At the ML-r²SCAN level, Ba2HoReO6 (Fm-3m) shows a DOS at EF of 0.39 per eV per atom.

According to ML-r2SCAN+SOC, Rb4ScInO4F2 (Pnma) has a conduction-band spin-splitting coefficient α of 0.000 eV Å.